# Approximate values from a learned model for real and hypothetical materials

ML-r²SCAN+rVV10 gives Fd-3m C(111) on P63mc GaN(10-10) (remark: this method failed a lab check) an interfacial work of separation of 3.40 J/m2.
ML-r²SCAN+rVV10 gives hexagonal gallium nitride (11-20) on rubidium hexachlorostannate (111) (remark: this method failed a lab check) an interfacial work of separation of 0.37 J/m2.
ML-r²SCAN+rVV10 predicts that TbZn (110) on cubic germanium telluride (100) (remark: this method failed a lab check) has an interfacial work of separation of 1.81 J/m2.
ML-r²SCAN+rVV10 predicts that P-3m1 MgCl2(0001) on Fd-3m Ag2MoO4(110) (remark: this method failed a lab check) has an interfacial work of separation of 0.24 J/m2.
ML-r²SCAN+rVV10 gives Ti5Al2C3 (0001) on monoclinic gallium oxide (100) (remark: this method failed a lab check) an interfacial work of separation of 2.97 J/m2.
ML-r²SCAN+rVV10 gives magnesium metavanadate (001) on rhombohedral barium titanate (11-20) (remark: this method failed a lab check) an interfacial work of separation of 1.04 J/m2.
ML-r²SCAN+rVV10 gives P-4m2 AlGaAs2(112) [zincblende (110)] on P213 CoSi(100) (remark: this method failed a lab check) an interfacial work of separation of 1.58 J/m2.
ML-r²SCAN+rVV10 gives Hf5Si3 (10-10) on magnesium selenide (100) (remark: this method failed a lab check) an interfacial work of separation of 1.63 J/m2.
ML-r²SCAN+rVV10 gives tantalum dioxide (110) on aluminum nitride (10-10) (remark: this method failed a lab check) an interfacial work of separation of 1.82 J/m2.
ML-r²SCAN+rVV10 predicts that rubidium fluoride (100) on boron phosphide (110) (remark: this method failed a lab check) has an interfacial work of separation of 0.19 J/m2.
ML-r²SCAN+rVV10 predicts that P42/mnm MnF2(100) on Pnma LaBO3(101) (remark: this method failed a lab check) has an interfacial work of separation of 0.87 J/m2.
ML-r²SCAN+rVV10 predicts that rhodium (110) on gallium germanium telluride (0001) (remark: this method failed a lab check) has an interfacial work of separation of 1.70 J/m2.